Crystal	Symmetry	Case	Functional	Frequency at which the normalised accumulated lattice thermal conductivity reaches 50% [1/cm]
Cu₂TiO₄	Fd3̄m	for T = 300 K	ML-r2SCAN+U	67.2